Crystal, Symmetry, Theory, Remark, Result
PbZnCP2O9, P-1, ML-r2SCAN, -, average electron effective mass 1.69 mₑ
P63mc InN(11-20) on Amm2 BaTiO3(100), -, ML-r2SCAN+rVV10 with HSE06 band edges, -, VBO (InN relative to BaTiO3) 1.28 eV
NiRhGa2, P4/mmm, ML-r2SCAN, -, plasma frequency 5.72 eV
largely disordered Ca on amorphous Al2O3, -, ML-r2SCAN, a learned potential made the glass; this method failed a lab check, effective work function 3.14 eV